At the ML-r²SCAN+rVV10 level, α-Pt₂Si(100) with a hexagonal La(0001) overlayer (remark: this method failed a lab check) shows a work of separation per unit area of 3.5 J m⁻².
According to ML-r²SCAN+rVV10, P63/m Si3N4(0001) on P3121 AlAsO4(01-12) (remark: this method failed a lab check) has a work of separation per unit area of 2.9 J m⁻².
According to ML-r²SCAN+rVV10, tetragonal AgGaSe₂(103) with a cubic BeS(100) overlayer (remark: this method failed a lab check) has a work of separation per unit area of 1.0 J m⁻².
According to ML-r²SCAN+rVV10, rhombohedral SmSI(0001) with a hexagonal C(0001) overlayer (remark: this method failed a lab check) has a work of separation per unit area of 0.2 J m⁻².
According to ML-r²SCAN+rVV10, AuCu3-type TmIn₃(100) with a rock-salt ErAs(100) overlayer, lattice match 4 (remark: this method failed a lab check) has a work of separation per unit area of 1.4 J m⁻².
At the ML-r²SCAN+rVV10 level, c-BN(100) with a hexagonal Sr(10-10) overlayer (remark: this method failed a lab check) shows a work of separation per unit area of 2.3 J m⁻².
At the ML-r²SCAN+rVV10 level, trigonal Ge₂Sb₂Te₅(0001) with a cubic NaBr(100) overlayer (remark: this method failed a lab check) shows a work of separation per unit area of 0.2 J m⁻².
At the ML-r²SCAN+rVV10 level, trigonal MgBr₂(0001) with a bcc Li(111) overlayer (remark: this method failed a lab check) shows a work of separation per unit area of 0.1 J m⁻².
According to ML-r²SCAN+rVV10, orthorhombic CaSc₂O₄(100) with a cubic ZrO₂(111) overlayer, lattice match 2 (remark: this method failed a lab check) has a work of separation per unit area of 1.1 J m⁻².
At the ML-r²SCAN+rVV10 level, cubic ZnGa₂O₄(111) with a tetragonal MgF₂(100) overlayer, lattice match 3 (remark: this method failed a lab check) shows a work of separation per unit area of 0.9 J m⁻².
According to ML-r²SCAN+rVV10, Fm-3m BaSe(100) on Pnma GeSe(100) (remark: this method failed a lab check) has a work of separation per unit area of 0.5 J m⁻².
At the ML-r²SCAN+rVV10 level, orthorhombic BaZnF₄(010) with a cubic BaF₂(110) overlayer (remark: this method failed a lab check) shows a work of separation per unit area of 0.6 J m⁻².
According to ML-r²SCAN+rVV10, Heusler Co₂FeSi(110) with a cubic Ti₂C(110) overlayer (remark: this method failed a lab check) has a work of separation per unit area of 4.0 J m⁻².
According to ML-r²SCAN+rVV10, cubic TaIr₃(110) with a cubic BP(110) overlayer, lattice match 2 (remark: this method failed a lab check) has a work of separation per unit area of 4.1 J m⁻².
At the ML-r²SCAN+rVV10 level, P42/mnm MoO2(101) on P3121 AlPO4(0001) (remark: this method failed a lab check) shows a work of separation per unit area of 2.1 J m⁻².
At the ML-r²SCAN+rVV10 level, tetragonal InGaP₂(112) [zincblende (110)] with an orthorhombic In₄Se₃(100) overlayer (remark: this method failed a lab check) shows a work of separation per unit area of 0.8 J m⁻².
According to ML-r²SCAN+rVV10, cubic GaAs(111)B with a hexagonal Zr(10-10) overlayer (remark: this method failed a lab check) has a work of separation per unit area of 3.5 J m⁻².
At the ML-r²SCAN+rVV10 level, α-Ti₃AlC₂(0001) with a tetragonal Ta₂Se(001) overlayer (remark: this method failed a lab check) shows a work of separation per unit area of 2.2 J m⁻².
According to ML-r²SCAN+rVV10, tetragonal SnO₂(110) with a monoclinic ZrS₃(001) overlayer (remark: this method failed a lab check) has a work of separation per unit area of 0.3 J m⁻².
According to ML-r²SCAN+rVV10, orthorhombic PtF₄(010) with a hexagonal SrAg₅(0001) overlayer (remark: this method failed a lab check) has a work of separation per unit area of 3.5 J m⁻².
At the ML-r²SCAN+rVV10 level, Cmcm ZrSi2(010) on I-42m Zr3GeO8(001) (remark: this method failed a lab check) shows a work of separation per unit area of 2.4 J m⁻².
At the ML-r²SCAN+rVV10 level, cubic Ge(100) with a cubic CdS(100) overlayer (remark: this method failed a lab check) shows a work of separation per unit area of 1.4 J m⁻².
At the ML-r²SCAN+rVV10 level, tetragonal AcOBr(001) with a marcasite-type CuSe₂(101) overlayer (remark: this method failed a lab check) shows a work of separation per unit area of 0.3 J m⁻².
According to ML-r²SCAN+rVV10, monoclinic Ta₂O₅(100) with a tetragonal Cs₂HgO₂(110) overlayer, lattice match 2 (remark: this method failed a lab check) has a work of separation per unit area of 0.9 J m⁻².
At the ML-r²SCAN+rVV10 level, fcc Ag(100) with a body-centered tetragonal In(101) overlayer (remark: this method failed a lab check) shows a work of separation per unit area of 1.7 J m⁻².
At the ML-r²SCAN+rVV10 level, hexagonal Cd(0001) with a hexagonal Zr(10-10) overlayer (remark: this method failed a lab check) shows a work of separation per unit area of 2.5 J m⁻².
At the ML-r²SCAN+rVV10 level, orthorhombic HfGeTe₄(010) with an orthorhombic Ca₂Ge(100) overlayer (remark: this method failed a lab check) shows a work of separation per unit area of 1.0 J m⁻².
At the ML-r²SCAN+rVV10 level, TaN(11-20) [P-62m] with a tetragonal MoSi₂(101) overlayer (remark: this method failed a lab check) shows a work of separation per unit area of 2.3 J m⁻².
According to ML-r²SCAN+rVV10, foordite SnNb₂O₆(100) with a cementite-type Cr₃C(010) overlayer (remark: this method failed a lab check) has a work of separation per unit area of 2.4 J m⁻².
According to ML-r²SCAN+rVV10, tetragonal BaNb₇O₉(001) with a cubic BP(110) overlayer, lattice match 2 (remark: this method failed a lab check) has a work of separation per unit area of 1.0 J m⁻².
At the ML-r²SCAN+rVV10 level, tetragonal InGaAs₂(100) [zincblende (110)] with a cubic LaS(100) overlayer (remark: this method failed a lab check) shows a work of separation per unit area of 1.2 J m⁻².
At the ML-r²SCAN+rVV10 level, Pn-3m SiC2N4(111) on Pm-3m YbIn(110) (remark: this method failed a lab check) shows a work of separation per unit area of 1.5 J m⁻².